1. YAlIn in Cmmm: ML-DFT (r2SCAN) second-order elastic constant C$_{13}$ 46 GPa
2. Cs$_{3}$MoF$_{7}$ in P4/mbm: ML-r²SCAN+U second-order elastic constant C$_{13}$ 19 GPa
3. YMn₂Cr in I4₁/amd: ML-DFT (r2SCAN) second-order elastic constant C$_{13}$ 35 GPa
4. GdBi3O6 in P-4: ML-DFT (r2SCAN) second-order elastic constant C$_{13}$ 32 GPa
5. La$_{2}$AuS in Cmcm: ML-DFT (r2SCAN) second-order elastic constant C$_{13}$ 66 GPa
6. Rb$_{2}$CrO$_{4}$ in Cmcm: ML-DFT (r2SCAN) second-order elastic constant C$_{13}$ 19 GPa
7. C7Li16ClIO4 in Pm: ML-r²SCAN+rVV10 second-order elastic constant C$_{13}$ 24 GPa
8. Ba$_{10}$H$_{9}$Cr$_{2}$N$_{3}$O$_{8}$ in P$\bar{1}$: ML-r²SCAN+rVV10 second-order elastic constant C$_{13}$ 33 GPa
9. Mg$_{8}$Co$_{2}$CuPt$_{5}$Au in P$\bar{1}$: ML-DFT (r2SCAN) second-order elastic constant C$_{13}$ 75 GPa
10. CuAs$_{2}$O$_{4}$ in P4$_{2}$/mbc: ML-DFT (r2SCAN) second-order elastic constant C$_{13}$ 21 GPa
11. Na$_{5}$Hf$_{3}$Fe$_{2}$Ge$_{5}$ in I2$_{1}$2$_{1}$2$_{1}$: ML-DFT (r2SCAN) second-order elastic constant C$_{13}$ 26 GPa
12. SmTiSn in P4/nmm: ML-DFT (r2SCAN) second-order elastic constant C$_{13}$ 42 GPa
13. Sr2Ag2Ga in C2/m: ML-DFT (r2SCAN) second-order elastic constant C$_{13}$ 26 GPa
14. La$_{2}$Ag$_{2}$ZnSi in C2: ML-DFT (r2SCAN) second-order elastic constant C$_{13}$ 49 GPa
15. Sr2AgAu in I4mm: ML-DFT (r2SCAN) second-order elastic constant C$_{13}$ 24 GPa
16. Zr3Ir2PdZnIn2 in Amm2: ML-DFT (r2SCAN) second-order elastic constant C$_{13}$ 127 GPa
17. Ir$_{5}$Pd$_{2}$ in R$\bar{3}$m: ML-DFT (r2SCAN) second-order elastic constant C$_{13}$ 183 GPa
18. Sc9ThN10 in Cmmm: ML-DFT (r2SCAN) second-order elastic constant C$_{13}$ 106 GPa
19. Sr$_{2}$La$_{4}$Si$_{2}$Ru$_{3}$Au$_{4}$ in Cm: ML-DFT (r2SCAN) second-order elastic constant C$_{13}$ 47 GPa
20. Cs2Ba3Sc2Zn3Te8S3 in I-42d: ML-r²SCAN+rVV10 second-order elastic constant C$_{13}$ 20 GPa
21. TlNd$_{4}$Te$_{3}$ in I4/mmm: ML-r²SCAN+rVV10 second-order elastic constant C$_{13}$ 24 GPa
22. YLaSb$_{2}$ in R$\bar{3}$m: ML-DFT (r2SCAN) second-order elastic constant C$_{13}$ 46 GPa
23. Sr$_{12}$Mg$_{3}$ZnNi$_{8}$W$_{8}$O$_{48}$ in P$\bar{1}$: ML-r²SCAN+U second-order elastic constant C$_{13}$ 103 GPa
24. Ti9TeSe17 in P31m: ML-DFT (r2SCAN) second-order elastic constant C$_{13}$ 12 GPa
25. Ba$_{7}$Cr$_{2}$Ga$_{6}$O$_{22}$ in R3m: ML-DFT (r2SCAN) second-order elastic constant C$_{13}$ 47 GPa
26. RuAg$_{2}$Au$_{3}$ in P4/mmm: ML-DFT (r2SCAN) second-order elastic constant C$_{13}$ 132 GPa
27. Ba2PbFe3 in Cmcm: ML-DFT (r2SCAN) second-order elastic constant C$_{13}$ 20 GPa
28. Y$_{8}$NTe$_{3}$S$_{3}$ in R$\bar{3}$m: ML-DFT (r2SCAN) second-order elastic constant C$_{13}$ 53 GPa
29. Ta3IrN in Cmcm: ML-DFT (r2SCAN) second-order elastic constant C$_{13}$ 205 GPa
30. Sr2RuGa6 in P-3m1: ML-DFT (r2SCAN) second-order elastic constant C$_{13}$ 46 GPa
31. Dy4NiZn3 in P4/mmm: ML-DFT (r2SCAN) second-order elastic constant C$_{13}$ 57 GPa
32. CoNi$_{3}$Ge$_{2}$ in P$\bar{3}$m1: ML-DFT (r2SCAN) second-order elastic constant C$_{13}$ 117 GPa